Estimates, from a fitted model

For each compound: ML-estimated ionisation energy [eV]; ML-estimated band-gap energy [electronvolts]; ML-estimated characteristic Debye temperature [kelvins]; ML-estimated ε_0; ML-estimated thermal conductivity [W/(cm K)]
SnBr0.2Cl1.8 is 6.77 3.7 160 27.1 0.0060
CH6NGeAl3 is 6.30 3.8 470 8.8 0.041
manganese monobromide (MnBr) is 5.83 3.1 180 8.0 0.024
C2/m Fe0.08Ni0.92PS3 is 6.17 1.6 240 9.3 0.055
AgH$_8$C$_3$O$_3$N$_5$ is 6.96 3.8 260 4.66 0.012
Cu1.4Tl0.6SiS3 is 5.29 2.5 290 10.4 0.0075
Kr$_{0.9}$Pm$_{0.1}$ is 9.74 8.4 83 3.04 0.034
Tl$_{1.91}$Ag$_{0.09}$SnS$_3$ is 5.18 1.6 150 31.4 0.0051